Calculated results with some random noise added

beta-Ga2O3 in C2/m, Si on Ga's site next to interstitial O by approximate hybrid DFT (HSE06) → binding energy (positive if they attract) (Fermi level at the host's own trapped hole's level) -1.41 eV